Surrogate-model predictions

At the ML-r2SCAN+rVV10 level, monoclinic NdPO$_{4}$(001) grown on cubic Mg$_{2}$Si(110) shows a work of separation of 1.1 J/m².
According to ML-r2SCAN+rVV10, hexagonal WC(10$\bar{1}$0) grown on cubic SiGe(110) (remark: this method failed a lab check: work of separation) has a work of separation of 2.89 J/m².
According to ML-r2SCAN+rVV10, cubic LaRu$_{2}$(111) grown on cubic Li$_{2}$Te(111) (remark: this method failed a lab check: work of separation) has a work of separation of 1.2 J/m².
At the ML-r2SCAN+rVV10 level, tetragonal FePt(001) grown on tetragonal MgH$_{2}$(110) (remark: this method failed a lab check: work of separation) shows a work of separation of 2.8 J/m².
According to ML-r2SCAN+rVV10, trigonal Zr$_{5}$Te$_{6}$(11$\bar{2}$0) grown on cubic Au(110) has a work of separation of 2.02 J/m².
According to ML-r2SCAN+rVV10, tetragonal CoPt(100) grown on trigonal CaCd$_{2}$As$_{2}$(0001) (remark: this method failed a lab check: work of separation) has a work of separation of 2.27 J/m².
At the ML-r2SCAN+rVV10 level, hexagonal Ho(0001) grown on orthorhombic YGe(111) shows a work of separation of 2.21 J/m².
According to ML-r2SCAN+rVV10, cubic TiIr$_{3}$(100) grown on cubic ZrB$_{12}$(100) has a work of separation of 5.37 J/m².
At the ML-r2SCAN+rVV10 level, cubic SrCl$_{2}$(111) grown on cubic CaF$_{2}$(111) shows a work of separation of 0.37 J/m².
According to ML-r2SCAN+rVV10, Fm-3m MgO(100) on P4/nmm PbClF(001) has a work of separation of 0.36 J/m².
At the ML-r2SCAN+rVV10 level, tetragonal CrO$_{2}$(101) grown on monoclinic ZnSiO$_{3}$(100) (remark: this method failed a lab check: work of separation) shows a work of separation of 1.51 J/m².
According to ML-r2SCAN+rVV10, cubic Na(100) grown on tetragonal TiGa$_{3}$(001) has a work of separation of 1.02 J/m².